{"compound": "In2SnBi", "space_group": "P4mm", "method": "ML-r2SCAN+rVV10", "resistivity–mean free path product along the worst axis [×10⁻¹⁶ Ω m²]": 12.4}
{"compound": "FeNi12Pt3", "space_group": "P4/mmm", "method": "ML-r²SCAN", "resistivity–mean free path product along the worst axis [×10⁻¹⁶ Ω m²]": 9.6}
{"compound": "Os3 Si5 U2", "space_group": "C2/c", "method": "ML-r²SCAN", "resistivity–mean free path product along the worst axis [×10⁻¹⁶ Ω m²]": 82}
{"compound": "Rh3 V2", "space_group": "Immm", "method": "ML-r²SCAN", "resistivity–mean free path product along the worst axis [×10⁻¹⁶ Ω m²]": 16.6}
{"compound": "Nb6 P1 S2", "space_group": "P6̄2m", "method": "ML-r²SCAN", "resistivity–mean free path product along the worst axis [×10⁻¹⁶ Ω m²]": 17.1}
{"compound": "Ca2 Ir9 Mg4 Rh3 Y6", "space_group": "C2/m", "method": "ML-r²SCAN", "resistivity–mean free path product along the worst axis [×10⁻¹⁶ Ω m²]": 39.4}
{"compound": "Sc6Zn5Al", "space_group": "Cmmm", "method": "ML-r²SCAN", "resistivity–mean free path product along the worst axis [×10⁻¹⁶ Ω m²]": 15.2}
{"compound": "Cr1 Mn2 P1 Sb1", "space_group": "P222₁", "method": "ML-r²SCAN", "resistivity–mean free path product along the worst axis [×10⁻¹⁶ Ω m²]": 61}
{"compound": "Al2 Ta2 V3", "space_group": "C2/m", "method": "ML-r²SCAN", "resistivity–mean free path product along the worst axis [×10⁻¹⁶ Ω m²]": 31.0}
{"compound": "Cu6 In9 La8 Pd1", "space_group": "P1", "method": "ML-r²SCAN", "resistivity–mean free path product along the worst axis [×10⁻¹⁶ Ω m²]": 39.7}
{"compound": "Ba9 Sc10 Y29", "space_group": "P1̄", "method": "ML-r²SCAN", "resistivity–mean free path product along the worst axis [×10⁻¹⁶ Ω m²]": 90}
{"compound": "Mg4 Ni1 Pt5", "space_group": "P4/mmm", "method": "ML-r²SCAN", "resistivity–mean free path product along the worst axis [×10⁻¹⁶ Ω m²]": 17.4}